Estimates, from a fitted model

Columns: ML-estimated highest zone-centre phonon frequency [meV]; ML-estimated thermal conductivity λ [W/(m K)]
Rb3AlAs2, 47.7, 0.89
K6Mg4BrCl13, 41.0, 1.26
EuY0.94Cr0.06O3, 76.3, 4.05
K2WCl6, 43.7, 1.23
Mn0.3Fe0.7CO3, 182, 3.32
Mn3Ca2Se8, 32.2, 1.29
Li2SnF6, 76.1, 4.48
EuAs2V2, 33.1, 4.93
AlO, 88.0, 22.5
Rb2LiCo(CN)6 [Fm-3m], 271, 1.56
Ba0.25Sr0.25TaO3, 114, 2.04
Ni2VO3(PO4), 143, 3.43
In2FeCuO5, 82.1, 7.1
SrF, 27.2, 27.6
RbH4IO2, 372, 1.09
AgB2Sn, 105, 37.4
ZnHO2, 381, 6.0
PtC, 124, 25.4
CSCl [Pmmn], 182, 2.39
tetragonal DyVS4 [I4_1/amd, #141], 59.3, 2.90
Li2Na2O4Ti, 94.7, 2.46
Nb2Ni2Sb4TeO18, 108, 3.09
monoclinic LaHSO5 [P2_1/c, #14], 261, 2.41
HgTi(PSe4)2, 60.3, 0.80